Estimated by a model fitted to DFT

2H-MoS2 (P63/mmc), Mg on Mo's site next to interstitial K / ML-estimated HSE / binding energy (positive if they attract) (between neutral defects): 1.91 eV
corundum (Al₂O₃), As–Y complex (As_O–Y_Al) / estimated HSE (remark: shallow levels aren't counted) / transition level above valence band (+5/+4): 0.58 eV
InGaZnO₄ (P2/m, no. 10), gallium–zinc divacancy (V_Ga–V_Zn), ordered arrangement of the alloy atoms / surrogate HSE (remark: shallow levels aren't counted) / transition level above valence band (+1/0): 1.15 eV
YF3 (Pnma), Ge migration by the interstitial mechanism, orthorhombic, charge +2 / ML-HSE / migration barrier: 1.37 eV
ordered Hf₀.₅Zr₀.₅O₂ (Pc, no. 7), Si–Li complex (Si_Hf–Liᵢ), ordered arrangement of the alloy atoms / estimated HSE (remark: shallow levels aren't counted) / transition level above valence band (+1/-1): 4.77 eV
o-HfO₂ (Pca2₁, no. 29), Zr–Cu complex (Zr_Hf–Cuᵢ) / ML-estimated HSE / binding energy (positive if they attract) (between neutral defects): 0.15 eV
beta-SiC, Al–O complex (Al_C–O_C) / surrogate HSE (remark: shallow levels aren't counted) / transition level above valence band (+1/0): 2.12 eV
diamond-cubic Ge (Fd3̄m, no. 227), Pd–F complex (Pd_Ge–Fᵢ) / surrogate HSE / binding energy (positive if they attract) (Pd_Ge(0) + F_i(+1) → Pd_Ge–F_i(+1)): 0.55 eV